{"formula": "tetragonal CaLa2GaN", "sg": "P4/mmm", "xc": "ML-r²SCAN+rVV10", "width of the hyperbolic frequency range [eV]": 0.000}
{"formula": "tetragonal Ti4CuZr", "sg": "P4/mmm", "xc": "ML-r²SCAN", "interband imaginary permittivity ε″ at 2 eV": 22.4}
{"formula": "Hf3SnN2", "sg": "P63/mmc", "xc": "ML-r²SCAN", "width of the hyperbolic frequency range [eV]": 0.000}
{"formula": "monoclinic KCo3WS4", "sg": "P2", "xc": "ML-r²SCAN", "energy of the lowest non-ferromagnetic order relative to the ferromagnetic state [meV per magnetic atom]": -46}